Estimated by a model fitted to DFT

With surrogate r2SCAN+rVV10, we obtain for I4/mmm TiGa3(001) on Pm-3m HoHg(110) a work of separation of 2.4 J m-2.

With surrogate r2SCAN+rVV10, we obtain for orthorhombic BeSiN2(010) covered by cubic BAs(100) a work of separation of 2.3 J m-2.

With surrogate r2SCAN+rVV10, we obtain for Cmcm TlI(001) on Fm-3m Li2Te(110) a work of separation of 0.6 J m-2.

Calculations on P63/mmc LiNbO2(0001) on Pnma LaFeO3(110) with surrogate r2SCAN+rVV10 yield a work of separation of 1.6 J m-2.

Calculations on cubic CuI(111)B covered by cubic MgPd(111) with surrogate r2SCAN+rVV10 (remark: this method failed a lab check: work of separation) yield a work of separation of 1.2 J m-2.

Calculations on tetragonal Ba2HfS4(110) covered by hexagonal WS2(0001) with surrogate r2SCAN+rVV10 yield a work of separation of 0.2 J m-2.

With surrogate r2SCAN+rVV10, we obtain for tetragonal Sn(100) covered by CuAu-I-type MnPt(101) a work of separation of 2.2 J m-2.

With surrogate r2SCAN+rVV10, we obtain for the MgWO4(−111)–Ca(111) interface (remark: this method failed a lab check: a work of adhesion's change between two substrates) a work of separation of 1.7 J m-2.

With surrogate r2SCAN+rVV10, we obtain for R-3m PtCoO2(0001) on Fddd TiGe2(001) a work of separation of 5.9 J m-2.

With surrogate r2SCAN+rVV10, we obtain for P21/m Ta2Se3(10-1) on Fm-3m Co2MnAl(110) a work of separation of 1.3 J m-2.

Calculations on orthorhombic LaScO3(100) covered by cubic NaCl(110) with surrogate r2SCAN+rVV10 yield a work of separation of 1 J m-2.

Calculations on tetragonal BaTe3(001) covered by body-centered cubic Mo(110) with surrogate r2SCAN+rVV10 (remark: this method failed a lab check: work of separation) yield a work of separation of 2.4 J m-2.

Calculations on L12 Ni3Si(100) covered by body-centered cubic Nb(110) with surrogate r2SCAN+rVV10 yield a work of separation of 5.2 J m-2.

With surrogate r2SCAN+rVV10, we obtain for tetragonal SrGa4(103) covered by CsCl-type TiTc(100) a work of separation of 3.2 J m-2.

With surrogate r2SCAN+rVV10, we obtain for the BaSO4(100)–V(110) interface (remark: this method failed a lab check: a work of adhesion's change between two substrates) a work of separation of 1 J m-2.

Calculations on cubic Mo3Ga(100) covered by hexagonal Nb3Se4(10-10) with surrogate r2SCAN+rVV10 yield a work of separation of 2.3 J m-2.